Output of a DFT surrogate:

ML-r2SCAN on a learned potential's paths run on cubic Ti7CrC8 (Fm-3m), diffusion of interstitial C, path: the easiest finished: E_mig = 0.64 eV
ML-r2SCAN+rVV10 run on monoclinic Hg24Cd7SbSe32 (Cm) finished: E_form = -0.32 eV per atom
ML-r2SCAN+rVV10 with HSE06 band edges run on YbIn(100)/BaZnF4(110) interface (remark: this method failed a lab check) finished: barrier height ΦBn = 0.79 eV
ML-r2SCAN+rVV10 run on tetragonal MgSiSe3 (I-42d) finished: shear modulus μ = 15.7 GPa
ML-DFT-r2SCAN run on Y2Ti3Pd (C2221) finished: electrical resistivity at 300 K = 129 μΩ-cm
ML-r2SCAN+U+rVV10 and HSE06 run on hexagonal Cs3Mn2Cl7 (P-62m) finished: static dielectric constant ε0 = 6.9
ML-r2SCAN+rVV10 with HSE06 band edges run on Mo3B2(100)/BAs(110) interface (remark: this method failed a lab check) finished: barrier height ΦBn = 1.33 eV
ML-r2SCANh run on monoclinic Cs3In3HgSb6As10 (C2) (remark: without LO-TO splitting) finished: highest-frequency Γ mode without LO–TO splitting = 237 cm-1
ML-r2SCAN+rVV10 run on triclinic Tl2ZnCaCl6 (P1) finished: mh = 2.45 m_0
ML-DFT-HSE06 run on LaTeAs (Pnma) finished: predicted band-gap energy = 0.30 eV
ML-DFT-r2SCAN run on triclinic Y7ZrSi8O28 (P1) finished: mh = 22.8 m_0
ML-DFT-r2SCAN run on non-crystalline Co–Ga–Ba–Cr (56 at.% Co, 21 at.% Ga, 17 at.% Ba and 6 at.% Cr) (remark: a learned potential made the glass; the modulus is about 15% above a fully relaxed glass's) finished: elastic modulus = 55 GPa
ML-DFT-r2SCAN run on Sc2Zr3Zn3 (Immm), neutral Zn vacancy, Zn-rich finished: formation enthalpy = 1.89 eV
ML-DFT-r2SCAN run on orthorhombic BaSrAu3P3 (Immm) finished: ħω_p = 2.81 eV
ML-DFT-r2SCAN run on Hf3Ni electrode on a-Al2O3 (remark: a learned potential made the glass; this method failed a lab check) finished: effective workfunction Φ_eff = 3.67 eV
ML-DFT-r2SCAN run on amorphous Si86B9Sr5 oxide (remark: a learned potential made the glass) finished: static relative permittivity εr = 4.31
ML-DFT-r2SCAN run on orthorhombic Y5ZrZn6 (Cmmm) finished: B0 = 70 GPa
ML-DFT-r2SCAN run on (100)-oriented orthorhombic cesium sulfamate surface (Pbcm), from the bulk band edges finished: ionisation energy = 6.69 eV
ML-r2SCAN+rVV10 with HSE06 band edges run on Ge(110)/CuAlTe2(110) finished: valence band offset of the film with respect to the substrate = 0.86 eV
ML-r2SCAN+rVV10 run on Ga–Si–Se glass (41 at.% Ga, 26 at.% Si and 33 at.% Se) (remark: a learned potential made the glass) finished: E_form = -0.25 eV per atom
ML-DFT-r2SCAN run on Ge(111) covered by Sn4As3 finished: interfacial energy σ = 0.43 J m-2
ML-r2SCAN+rVV10 with HSE06 band edges run on monolayer GeSe on VSe2 (remark: this method failed a lab check) finished: barrier height ΦBn = 1.68 eV
ML-r2SCAN+rVV10 with HSE06 band edges run on Ir(001)/rutile-type MgF2(100) interface finished: barrier height ΦBn = 3.59 eV
ML-r2SCAN+rVV10 run on Y3PaSn2Se5 (Cmmm) finished: ħω_p = 2.93 eV
ML-DFT-HSE06 run on Rb2CaV4Bi6O21 (P-1) finished: high-frequency relative permittivity = 4.12
ML-DFT-r2SCAN run on triclinic Sm3Mo2PbBr3O12 (P-1) finished: shear modulus μ = 22.4 GPa
ML-r2SCAN+U run on cubic Zr2W2O7 (Fd-3m) finished: shear modulus μ = 103 GPa
ML-r2SCAN+rVV10 run on 1L SnO supported on Sb(0001) finished: unrelaxed W_sep = 0.24 J m-2
ML-DFT-r2SCAN run on BeSe2O3 (P4122) finished: E_form = -1.32 eV per atom
ML-r2SCAN with HSE06 band edges run on LaSn3 on N-terminated diamond(001) (remark: this method failed a lab check) finished: barrier height ΦBn = 3.46 eV
ML-r2SCAN+rVV10 run on C10H6ClNO (P21/c) finished: mh = 5.9 m_0
ML-DFT-r2SCAN run on body-centered cubic niobium, dilute Rh impurity finished: dissolution energy from the elemental solute = -1.41 eV